ML estimates for known or invented materials:

Li4Mn3VAs4O16 (No. 6)
functional: ML-r2SCAN+U
predicted bandgap energy: 1.40 eV

amorphous Ge20S11Te69
functional: ML-r2SCAN+D3
remark: a learned potential made the glass
predicted Eg (without band tails): 1.03 eV

AlGaCdSiN4 (No. 82)
functional: ML-HSE06
E_f: -0.77 eV per atom

Mg (0001) on top of delafossite-type PdCoO2 (01−12)
functional: ML-r2SCAN+rVV10
remark: this method failed a lab check
interfacial cleavage energy: 2.80 J/m²

CrFeBa2O6 (No. 71), pair of Fe_Cr and Cr_Fe antisite defects, charge: 0
functional: ML-r2SCAN+U
total energy change on exchanging the positions of two nearby atoms: 0.15 eV

La2PbSi4O12 (No. 139)
functional: ML-HSE06
high-frequency dielectric constant ε∞: 3.15

Zn21Al10LaCa2Si2 (No. 38)
functional: ML-r2SCAN
predicted bandgap energy: 0.00 eV

ScNi2Ga on diamond(001)
functional: ML-r2SCAN
interface energy per unit area: 3.46 J/m²

Pt2IrZn2 (No. 38)
functional: ML-r2SCAN
modulus of rigidity (G): 77 GPa

Be2CuBS4 (No. 26)
functional: an ML model of an optimally tuned hybrid with spin-orbit coupling
predicted bandgap energy: 3.93 eV

monolayer antimonene on Sn(101)
functional: ML-r2SCAN+rVV10
rigid work of separation: 0.44 J/m²

Ga3YN4 (No. 31)
functional: ML-r2SCANh
high-frequency dielectric constant ε∞: 5.53